Estimates for ideal, clean interfaces

Task: estimate the surrogate r2SCAN+rVV10 result for Pb(100) (Fm-3m) on an YB2(10-10) (P6/mmm) substrate.
Answer: ideal work of separation 2 J/m^2

Task: estimate the surrogate r2SCAN+rVV10 result for P-6m2 GaSe(0001) on Fm-3m Rb2TeCl6(111).
Answer: ideal work of separation 0.23 J/m^2

Q: What does surrogate r2SCAN+rVV10 give for LuMg(100) (Pm-3m) on a NaBr(100) (Fm-3m) substrate (remark: this method failed a lab check: work of separation)?
A: The ideal work of separation is 0.44 J/m^2.

Task: estimate the surrogate r2SCAN+rVV10 result for TaSi2(10-11) (P6422) on a BeF2(10-10) (P3121) substrate (remark: this method failed a lab check: work of separation).
Answer: ideal work of separation 0.68 J/m^2